Estimates, from a fitted model

For each compound: ML-estimated Debye temperature Θ_D [K]; ML-estimated incompressibility [gigapascals]
NdCu₁.₀₆As₁.₉₈Bi₀.₀₂ = 263 90
Mg₀.₄₉Fe₀.₄₈₃Co₀.₀₀₁₄Ti₀.₀₂₅₆O = 605 160
LuRu₆Ti₆ = 405 190
Ir5Ge3 = 270 250
CsNdO₈W₂ = 294 100
Ce₀.₇₈La₀.₂₂O₁.₉₂₅ = 440 190
Al₁₂Au₄Ni = 339 110
GdRh₁₂ = 390 220
Tb5Pt2Sn4 = 249 90
La2LiRh6 = 231 140
KBi (P4/mmm) = 127 17
Hf2Zr3P2Cl8O11 = 297 51
Au₀.₉₈S₀.₀₂ = 155 170
Nb₂O₉Sr₃Zn = 401 150
SrAl₀.₆₅Ga₀.₃₅Ge = 281 50
BiCoTe = 243 80